Approximate values: calculated results with some random noise added.

Note on migration of the Cu(Mg)–V(Mg) pair in rocksalt magnesium monoxide (Fm-3m, no. 225, q = -2, unpaired electrons: 1) (remark: The lowest form has the vacancy as far from the guest as the definition allows, so they may repel, and be kept together only by the definition): barrier to long-range migration in three dimensions with approximate r2SCAN is 2.32 eV.
For the barrier to long-range migration in three dimensions for Ar migration by the interstitial mechanism in CaF2 (Fm-3m, fluorite-type, charge 0), the approximate HSE06 value is about 0.92 eV.
With exchange and correlation described by approximate HSE06, the barrier to long-range migration in three dimensions for H(i) diffusion in zincblende boron nitride (F-43m, no. 216, q = +1) is 0.8 eV.
Applied to Si(i) diffusion in zincblende boron monoarsenide (F-43m, no. 216, q = +2) (remark: In r2SCAN a form with the displaced host atom further from the guest, or the host further rearranged, lies up to 0.8 eV below the lowest compact form), approximate r2SCAN gives the barrier to long-range migration in three dimensions as 1.54 eV.
Here the barrier to long-range migration in three dimensions for In(i) diffusion in rhombohedral lanthanum aluminium oxide (R-3c, no. 167, q = +3) (remark: The lowest form distorts the whole of the smaller supercell, so paths through it had only the larger one's lighter search) is given by approximate HSE06 as 1.3 eV.
Within the approximate r2SCAN approximation, the barrier to long-range migration in three dimensions for Si(i) diffusion in zincblende boron nitride (F-43m, no. 216, q = 0) (remark: At the highest saddle the closed shell isn't the lowest electronic state) takes the value about 6.1 eV.
Entry for Au(i) diffusion in bixbyite yttrium sesquioxide (Ia-3, no. 206, q = +1): approximate HSE06 barrier to long-range migration in three dimensions = 0.72 eV.
System: Na(i) diffusion in tetragonal tin(II) oxide (P4/nmm, no. 129, q = +1); functional: approximate r2SCAN; migration energy in the (0 0 1) plane: about 0.6 eV.
Note on W(i) diffusion in zircon-type ZrSiO4 (I4_1/amd, no. 141, q = +2, unpaired electrons: 2) (remark: If the spin changes on the way, to 0 unpaired electrons, the barrier in r2SCAN could be as low as 0.99 eV; If the spin changes on the way, to 0 unpaired electrons, the barrier in HSE06 could be as low as 1.05 eV): migration barrier along [0 0 1] with approximate r2SCAN is about 0.97 eV.
Approximate r2SCAN predicts the barrier to long-range migration in three dimensions for Be(i) diffusion in rhombohedral lanthanum aluminium oxide (R-3c, no. 167, q = +2) to be about 0.9 eV.
[approximate HSE06] The migration energy in the (0 0 1) plane for migration of the Sn(Si)–V(Si) pair in 4H-carborundum (P6_3mc, no. 186, q = 0, unpaired electrons: 2) is about 6.00 eV.
For reference, the approximate HSE06 migration barrier along [1 0 1] for Ru(i) diffusion in monoclinic zirconium(IV) oxide (P2_1/c, no. 14, q = +4, unpaired electrons: 2) is about 2.9 eV.
The approximate r2SCAN functional places the barrier to long-range migration in three dimensions for migration of the N(C)–V(C) pair in 3C-carborundum (F-43m, no. 216, q = +1) at 4.19 eV.
Approximate r2SCAN predicts the barrier to long-range migration in three dimensions for Ru(i) diffusion in anatase titanium(IV) oxide (I4_1/amd, no. 141, q = +4, unpaired electrons: 2) to be about 1.5 eV.
Property: barrier to long-range migration in three dimensions; system: migration of the Zn(Sc)–V(Sc) pair in bixbyite scandium sesquioxide (Ia-3, no. 206, q = -4) (remark: The guest and the vacancy have formal charges of one sign, so they may repel, and be kept together only by the definition); approximate HSE06 value: 2.2 eV.
Result for C(i) diffusion in hcp cobalt metal (P6_3/mmc, no. 194), approximate r2SCAN level, migration energy in the (0 0 1) plane: 1.1 eV.
Estimated barrier to long-range migration in three dimensions for migration of the N(Si)–V(Si) pair in diamond-cubic elemental silicon (Fd-3m, no. 227, q = -1, unpaired electrons: 2) (approximate r2SCAN): about 2.65 eV.
Approximate r2SCAN | migration of the Au(Ta)–V(Ta) pair in rocksalt tantalum(IV) carbide (Fm-3m, no. 225) | barrier to long-range migration in three dimensions | about 4.6 eV
